Machine-learned estimates follow: all values approximate what the named method would give, and none is a calculation or measurement. Some random noise has been added.

Q: What is the ML-predicted r2SCAN relaxed separation work for the NiAl(110)/rock salt-type HfN(001) stack with Cl at a dose of 7.6e14 cm^-2 between the layers (remark: not checked against measurements)? A: 0.2 J/m2.
The short answer is that the ML-predicted r2SCAN relaxed work of separation (impurity left on the energetically preferred surface) for SrF2(111) (fluorite structure) coated with Cr(110), with H at 3/4 monolayer coverage at the boundary (remark: not checked against measurements) is 0.2 J/m2.
Our ML-predicted r2SCAN+rVV10 estimate of the work of separation after relaxation for the Cu(001)/VN(110) (rock salt structure) junction incorporating N at a dose of 4.9e14 cm^-2 (remark: this method has passed no lab check, and failed one on pairs that react) is about 2.3 J/m².
System: Al(111) on HfO2(101) (tetragonal zirconia structure) with Al at 6.7 atoms per nm² where the two meet (remark: not checked against measurements); functional: ML-predicted r2SCAN; relaxed separation energy per unit area: 1.19 J/m².
This section concerns the interface between TiAl(101) and Ta2C(01-12) (anti-CdI2 structure) containing C at 0.62 monolayer coverage (remark: this method has passed no lab check, and failed one on pairs that react), whose relaxed work of separation (cost per unit area of detaching the film, with the impurity on the more favourable face) in ML-predicted r2SCAN+rVV10 is 3.5 J/m2.
The ML-predicted r2SCAN data give the work of separation after relaxation for N-ended TaN(11-21) (ε-TaN structure) coated with Ni(001), with 12.4 atoms of Ti per square nanometre at the boundary (remark: not checked against measurements) as 4.3 J/m2.
For the Cr(110)/NiGe(011) (MnP structure) interface after the addition of an amount of B equivalent to 0.58 ML (remark: not checked against measurements), the relaxed separation work at the ML-predicted r2SCAN level of theory is 3.1 J/m2.
System: a layer of Ir(001) on a substrate of antifluorite-type Na2O(111) with H at 11.5 atoms per nm² sandwiched between them (remark: not checked against measurements); functional: ML-predicted r2SCAN; relaxed work of separation (cost per unit area of detaching the film, with the impurity on the more favourable face): 0.5 J/m².
ML-predicted r2SCAN+rVV10 puts the work of separation for Ta(110) on baddeleyite-type HfO2(001) with 1.0e15 F atoms per square centimetre where the two meet (remark: this method failed a lab check: a work of adhesion's change between two substrates) at 1.52 J/m².
Q: What is the ML-predicted r2SCAN+rVV10 interfacial work of separation for the Bi(0001)/NiSi(011) (MnP structure) interface after the addition of 1.43 ML of F (remark: this method has passed no lab check, and failed one on pairs that react)? A: about 0.5 J/m².
ML-predicted r2SCAN puts the relaxed interfacial work of separation for the RuAl(110)/ζ-Fe2N-type W2C(111) stack with H at an areal density of 10.2 nm^-2 between the layers (remark: not checked against measurements) at 2.1 J/m².
With exchange and correlation described by ML-predicted r2SCAN+rVV10, the separation energy per unit area (after relaxation, impurity kept on the side that minimizes the energy) for Cu(001) bonded to pseudobrookite-type Ta3N5(110) with 0.41 ML of S in between (remark: this method failed its lab check) is 0.6 J/m2.
In the case of Fe(110) deposited over 4.0e14 Ti atoms per square centimetre on HfC(001) (rock salt structure) (remark: not checked against measurements), the relaxed adhesion energy (work per area to split the interface, minimized over which surface keeps the impurity) from ML-predicted r2SCAN is about 3.3 J/m².
The ML-predicted r2SCAN+rVV10 relaxed work of separation (cost per unit area of detaching the film, with the impurity on the more favourable face) for Bi(0001) on ZrO2(001) (baddeleyite structure) with an amount of N equivalent to 2.17 ML trapped beneath the film (remark: this method failed a lab check: a work of adhesion's change between two substrates) is 0.3 J/m2.
[ML-predicted r2SCAN+rVV10] The relaxed work of separation for the Sn(100)/Co-ended FeSi-type CoSi(111) boundary decorated with 5.3e14 atoms/cm² of B (remark: this method has passed no lab check, and failed one on pairs that react) is 1.8 J/m2.
The impurity-modified work of separation that ML-predicted r2SCAN+rVV10 assigns to Ni(111) on bismite-type Bi2O3(-101) with O at an areal density of 11.6 nm^-2 between them (remark: this method failed a lab check: a work of adhesion's change between two substrates) is about 0.7 J/m2.
In this work, the separation energy per unit area (after relaxation, impurity kept on the side that minimizes the energy) for the Pt(001)-on-Li-ended γ-LiAlO2-type LiAlO2(101) interface carrying N at a dose of 4.0e14 cm^-2 (remark: not checked against measurements) at the ML-predicted r2SCAN level is 0.78 J/m2.
